Estimates, from a fitted model

Columns: ML-estimated characteristic Debye temperature [kelvins]; ML-estimated formation enthalpy [eV per atom]; ML-estimated melting point [kelvin]
TaCoC: 485, -0.44, 2242
TlSb2: 133, -0.03, 571
MnGa3Ru: 348, -0.33, 1175
LaFeAs0.96P0.04O0.85: 312, -1.92, 1761
ordered Ca0.25Ba0.75RuO3 (Im-3, cubic): 395, -2.07, 1674
SiNi2As5 (I4/mcm): 320, -0.25, 1041
MgRh3Sb2: 280, -0.58, 1538
ScSn2As2: 261, -0.57, 1184
HoIn6Mo6: 324, -0.06, 1592
Mg3Sb0.8458Y0.1492Bi0.995Te0.01: 204, -0.46, 1199
Ba0.92Ni4P7.8Sn4.2: 364, -0.42, 1211
Li6Mg2Zn3Si4: 464, -0.27, 1100
Pt6Mo6B: 357, -0.32, 1946
TbRhBi: 199, -0.83, 1621
Sn0.78Te0.7Pb0.3Se0.22: 180, -0.35, 968
Sr2Co3NiP4: 332, -0.85, 1480
CaCu2SnS2Se2: 234, -0.83, 1140
YbZn2Bi2: 164, -0.41, 1037
Eu5Al2Sb6: 196, -0.99, 1418
EuGe3Ta0.15Pt0.85: 251, -0.67, 1328
Mn2Ge0.07Sb0.93: 245, -0.11, 1185
Mg4Tl6Ni7 (Im-3m, cubic): 225, -0.09, 968
Li2Ag2SnO4: 301, -1.41, 1156
CeNbTaW (Im-3m, cubic): 198, 0.02, 1922